Output of a DFT surrogate (not first-principles results).

When a Hg0.6875Cd0.3125Te/Hg0.375Cd0.625S0.3125Te0.6875 heterostructure, (001) orientation, at the in-plane lattice constant of Cd0.8125Mg0.1875Te is calculated with ML-HSE06+SOC, the estimated second layer's gap is 0.482 eV.